ML-r²SCAN, against HSE06's band edges predicts that Pd on Hf's site in Ag2HfTeO6 in R3 has a deepest defect transition level, from the nearer of the VBM and CBM of 1.01 eV.

ML-r²SCAN+rVV10, against HSE06's band edges predicts that a copper-on-aluminum substitution (Cu_Al) in Al2STe2 in Imm2 has a deepest defect transition level, from the nearer of the VBM and CBM of 1.17 eV.

ML-r²SCAN, against HSE06's band edges gives Ni on Cu's site in Cu6Zn3Sn3Se4S8 in Cm a deepest defect transition level, from the nearer of the VBM and CBM of 0.293 eV.

ML-r²SCAN, against HSE06's band edges predicts that a mercury-on-gallium substitution (Hg_Ga) in Ga2SSi in I-42d has a deepest defect transition level, from the nearer of the VBM and CBM of 0.66 eV.

ML-r²SCAN, against HSE06's band edges predicts that interstitial hydrogen (H_i) in O5Pb3Ti in P2_1 has a deepest defect transition level, from the nearer of the VBM and CBM of 0.87 eV.

ML-r²SCAN, against HSE06's band edges gives a sodium-on-gallium substitution (Na_Ga) in AlGaO4Zn in Imma a deepest defect transition level, from the nearer of the VBM and CBM of 2.02 eV.

ML-r²SCAN, against HSE06's band edges predicts that interstitial Na in ErOF in Pnma (remark: 4f levels left out) has a deepest defect transition level, from the nearer of the VBM and CBM of 1.01 eV.

ML-r²SCAN, against HSE06's band edges gives antisite indium on the yttrium sublattice (In_Y) in InO6Y3 in P-1 a deepest defect transition level, from the nearer of the VBM and CBM of 0.89 eV.

ML-r²SCAN, against HSE06's band edges gives interstitial oxygen (O_i) in LaO4V in I4_1/a a deepest defect transition level, from the nearer of the VBM and CBM of 1.80 eV.

ML-r²SCAN, against HSE06's band edges predicts that interstitial nitrogen (N_i) in B1 MgO has a deepest defect transition level, from the nearer of the VBM and CBM of 2.72 eV.

ML-r²SCAN, against HSE06's band edges gives an arsenic-on-selenium substitution (As_Se) in HgMg2Se4Zn in Pmn2_1 a deepest defect transition level, from the nearer of the VBM and CBM of 0.94 eV.

ML-r²SCAN, against HSE06's band edges gives a lead-on-calcium substitution (Pb_Ca) in Ca3Se4Sn in Cmmm a deepest defect transition level, from the nearer of the VBM and CBM of 0.51 eV.

ML-r²SCAN, against HSE06's band edges predicts that interstitial Na in Bi3InO6 in R-3 has a deepest defect transition level, from the nearer of the VBM and CBM of 0.73 eV.

ML-r²SCAN, against HSE06's band edges predicts that a copper-on-zinc substitution (Cu_Zn) in AlCl8In7S16Zn8 in P2 has a deepest defect transition level, from the nearer of the VBM and CBM of 1.35 eV.

ML-r²SCAN, against HSE06's band edges predicts that interstitial zirconium (Zr_i) in N2OSi2 in Cmc2_1 has a deepest defect transition level, from the nearer of the VBM and CBM of 2.81 eV.

ML-r²SCAN, against HSE06's band edges gives interstitial hydrogen (H_i) in As3B4P in I-42m a deepest defect transition level, from the nearer of the VBM and CBM of 0.78 eV.

ML-r²SCAN+rVV10, against HSE06's band edges gives a tellurium-on-iodine substitution (Te_I) in Br2I4Sn3 in Fdd2 a deepest defect transition level, from the nearer of the VBM and CBM of 0.473 eV.

ML-r²SCAN+rVV10, against HSE06's band edges predicts that a chlorine-on-oxygen substitution (Cl_O) in GeO in Pbcm has a deepest defect transition level, from the nearer of the VBM and CBM of 0.83 eV.

ML-r²SCAN+rVV10, against HSE06's band edges gives Tl on Zn's site in CdZn4Te5 in P3m1 a deepest defect transition level, from the nearer of the VBM and CBM of 0.69 eV.

ML-r²SCAN, against HSE06's band edges predicts that interstitial F in MgMoO4 in P2/c has a deepest defect transition level, from the nearer of the VBM and CBM of 1.74 eV.

ML-r²SCAN, against HSE06's band edges predicts that P on S's site in NpAgS2 in R-3m has a deepest defect transition level, from the nearer of the VBM and CBM of 0.444 eV.

ML-r²SCAN, against HSE06's band edges gives interstitial hydrogen (H_i) in Ca4GeN4 in P2_1/c a deepest defect transition level, from the nearer of the VBM and CBM of 0.458 eV.

ML-r²SCAN+rVV10, against HSE06's band edges gives B on O's site in Sb2O3 in Fd-3m a deepest defect transition level, from the nearer of the VBM and CBM of 1.85 eV.

ML-r²SCAN+rVV10, against HSE06's band edges gives a nitrogen-on-oxygen substitution (N_O) in O2Sb2Sr5 in Ima2 a deepest defect transition level, from the nearer of the VBM and CBM of 0.430 eV.

ML-r²SCAN, against HSE06's band edges gives a zinc-on-gallium substitution (Zn_Ga) in ordered Ga0.25Al0.75N in Pm a deepest defect transition level, from the nearer of the VBM and CBM of 1.09 eV.

ML-r²SCAN, against HSE06's band edges gives a missing oxygen atom (v_O) in B4Ga3InO12 in R32 a deepest defect transition level, from the nearer of the VBM and CBM of 1.91 eV.

ML-r²SCAN+rVV10, against HSE06's band edges predicts that interstitial hydrogen (H_i) in As4MgSn2Zn in I-4 has a deepest defect transition level, from the nearer of the VBM and CBM of 0.196 eV.

ML-r²SCAN, against HSE06's band edges predicts that a zirconium-on-niobium substitution (Zr_Nb) in NbO4Sc in P2/c has a deepest defect transition level, from the nearer of the VBM and CBM of 1.00 eV.

ML-r²SCAN, against HSE06's band edges gives a scandium-on-indium substitution (Sc_In) in InLaN2 in Pna2_1 a deepest defect transition level, from the nearer of the VBM and CBM of 0.329 eV.

ML-r²SCAN+rVV10, against HSE06's band edges predicts that interstitial hydrogen (H_i) in BePoTe3Zn3 in R3m has a deepest defect transition level, from the nearer of the VBM and CBM of 0.419 eV.

ML-r²SCAN+rVV10, against HSE06's band edges predicts that interstitial lithium (Li_i) in Cd5Sb2Te4 in Pnma has a deepest defect transition level, from the nearer of the VBM and CBM of 0.141 eV.

ML-r²SCAN, against HSE06's band edges predicts that a chlorine-on-selenium substitution (Cl_Se) in La4O4SeTe in P4/mmm has a deepest defect transition level, from the nearer of the VBM and CBM of 0.474 eV.